Surrogate-model predictions

* rutile SnO2 in P42/mnm, tetragonal, cadmium at the tin position paired with tellurium at the oxygen position: ML-HSE06 hybrid DFT (remark: shallow levels aren't counted) (2+/0) defect level above the top of the valence band 1.56 eV
* gallium antimonide GaSb, beryllium interstitial paired with an oxygen interstitial: ML-estimated HSE06 hybrid DFT Eb (energy cost of separating the pair) for neutral pair from neutral constituents 0.43 eV
* 4H-SiC, silver at the carbon position paired with oxygen at the silicon position: ML-predicted HSE06 hybrid DFT (remark: shallow levels aren't counted) (+/0) defect level above the top of the valence band 1.05 eV
* magnesium oxide MgO, Cu_i migration, singly negative: surrogate HSE06 hybrid DFT migration barrier 0.81 eV
* α-quartz GeO2, barium at the germanium position paired with selenium at the oxygen position: ML-estimated HSE06 hybrid DFT (remark: shallow levels aren't counted) (2+/+) defect level above the top of the valence band 1.41 eV
* diamond cubic Si in Fd-3m, interstitial Li next to interstitial Si: ML-predicted HSE06 hybrid DFT Eb (energy cost of separating the pair) for (Li_i–Si_i)^× formed from Li_i^• + Si_i′ 1.16 eV
* 2H-WSe2, hydrogen interstitial paired with a vanadium interstitial: estimated HSE06 hybrid DFT Eb (energy cost of separating the pair) for (H_i–vanadium_i)^•• formed from H_i^• + vanadium_i^• 0.02 eV
* zinc oxide ZnO, germanium at the zinc position paired with silicon at the zinc position: estimated HSE06 hybrid DFT Eb (energy cost of separating the pair) for (Ge_Zn–Si_Zn)^•• formed from Ge_Zn^× + Si_Zn^•• 0.06 eV
* α-Al2O3 in R-3c, rhombohedral, boron at the aluminum position paired with iron at the aluminum position: estimated HSE06 hybrid DFT Eb (energy cost of separating the pair) for (B_Al–Fe_Al)^••• formed from B_Al^• + Fe_Al^•• -0.07 eV
* α-quartz SiO2 in P3221, trigonal, aluminum at the silicon position paired with a lithium interstitial: ML-HSE06 hybrid DFT Eb (energy cost of separating the pair) for neutral pair from neutral constituents 7.39 eV
* wurtzite BeO in P63mc, hexagonal, chlorine at the oxygen position paired with an oxygen vacancy defect: ML-HSE06 hybrid DFT Eb (energy cost of separating the pair) for (Cl_O–Vac_O)′ formed from Cl_O^• + Vac_O′′ 2.89 eV
* C in Fd-3m, interstitial N next to interstitial Na: estimated HSE06 hybrid DFT (remark: shallow levels aren't counted) (+/0) defect level above the top of the valence band 1.75 eV
* monoclinic HfO2 in P21/c, monoclinic, diffusion of the Y_Hf-Vac_Hf complex, net charge -5: ML-estimated r2SCAN meta-GGA migration barrier 2.69 eV
* rhombohedral LaAlO3 in R-3c, rhombohedral, hafnium at the lanthanum position paired with tungsten at the aluminum position: ML-predicted HSE06 hybrid DFT Eb (energy cost of separating the pair) for (Hf_La–W_Al)^••• formed from Hf_La^• + W_Al^•• -0.02 eV
* beta-Ga2O3 in C2/m, Se on O's site next to a vacancy of O: surrogate HSE06 hybrid DFT (remark: shallow levels aren't counted) (4+/2+) defect level below the bottom of the conduction band 3.32 eV
* Ge, carbon substitutional paired with a palladium substitutional: ML-HSE06 hybrid DFT (remark: shallow levels aren't counted) (-/2-) defect level below the bottom of the conduction band 0.02 eV
* aluminum nitride AlN, boron at the aluminum position paired with rhenium at the aluminum position: ML-predicted HSE06 hybrid DFT (remark: shallow levels aren't counted) (2+/+) defect level above the top of the valence band 2.27 eV
* gallium arsenide GaAs, carbon at the gallium position paired with sulfur at the arsenic position: estimated HSE06 hybrid DFT Eb (energy cost of separating the pair) for (C_Ga–S_As)^× formed from C_Ga′ + S_As^• 1.11 eV
* h-BN in P63/mmc, hexagonal, lanthanum at the boron position paired with an oxygen interstitial: ML-predicted HSE06 hybrid DFT (remark: shallow levels aren't counted) (0/-) defect level above the top of the valence band 3.11 eV
* zinc telluride ZnTe, In_i migration, singly positive: surrogate HSE06 hybrid DFT migration barrier 1.14 eV
* beta-Si3N4 in P63/m, N on Si's site next to Ta on Si's site: surrogate HSE06 hybrid DFT (remark: shallow levels aren't counted) (0/-) defect level above the top of the valence band 3.03 eV
* HfSiO4 in I41/amd, Ge on Hf's site next to Re on Hf's site: surrogate HSE06 hybrid DFT Eb (energy cost of separating the pair) for (Ge_Hf–Re_Hf)^• formed from Ge_Hf^× + Re_Hf^• 0.02 eV
* ordered Hf0.5Zr0.5O2 in Pc, monoclinic, boron at the zirconium position paired with gallium at the zirconium position, an ordered alloy: ML-predicted HSE06 hybrid DFT Eb (energy cost of separating the pair) for (B_Zr–Ga_Zr)′′′′ formed from B_Zr′′′ + Ga_Zr′ 0.26 eV
* gallium nitride GaN, carbon interstitial paired with the gallium self-interstitial: estimated HSE06 hybrid DFT Eb (energy cost of separating the pair) for (C_i–Ga_i)^••• formed from C_i^× + Ga_i^••• 1.46 eV